monoclinic zinc tungstate, Cr replacing Zn ($\mathrm{Cr_{Zn}}$)
functional: ML-r²SCAN with HSE06 band edges
remark: further charges may be stable
(+1/0) level relative to the valence band maximum: 3.80 eV